Approximate values from a learned model for real and hypothetical materials (not calculations).

Compound	Theory	Remark	EWF [eV]
film of NbZr on a-ZrO₂, with 4.5 O/nm² at the interface	ML-DFT-r2SCAN	a learned potential made the glass; this method failed a lab check	3.67